Machine-learning estimates, not calculations

According to ML-predicted r2SCAN+rVV10, the Ir(001)/Li2O(111) interface (remark: this method failed a lab check: a work of adhesion's change between two substrates) has a work of separation of 1.1 J/m2.